ML-r2SCAN with HSE06 band edges predicts that a silver atom occupying a mercury lattice site (Ag<sub>Hg</sub>) in rhombohedral HgTl<sub>2</sub>HfO<sub>6</sub> (space group #146) (in the growth that favours it most) (remark: further charges may be stable) has an E<sub>form</sub> (E<sub>F</sub> at midgap) of 1.10 eV.
ML-r2SCAN with HSE06 band edges gives a magnesium atom occupying a selenium lattice site (Mg<sub>Se</sub>) in orthorhombic iron diselenide (space group #58) (in the growth that favours it most) (remark: further charges may be stable) an E<sub>form</sub> (E<sub>F</sub> at midgap) of 3.03 eV.
ML-r2SCAN with HSE06 band edges gives N on As's site in Cd3(AsO4)2 (space group P21/c) (in the growth that favours it most) (remark: further charges may be stable) an E<sub>form</sub> (E<sub>F</sub> at midgap) of 4.96 eV.
an ML model of the study of a defect (r2SCAN, against HSE06's band edges, with one trapped carrier's self-interaction removed) gives a nitrogen atom occupying a tellurium lattice site (N<sub>Te</sub>) in orthorhombic MgBe<sub>3</sub>Te<sub>4</sub> (space group #31) (remark: further charges may be stable) an energy of formation of the defect with the Fermi energy at the gap centre, in the growth limit that favours it of 1.59 eV.